Machine-learning estimates, not calculations

According to estimated r2SCAN+rVV10, a Pm-3m NbIr<sub>3</sub>(111)/P-3m1 HfTe<sub>2</sub>(0001) junction has a work of separation of 1.2 J/m².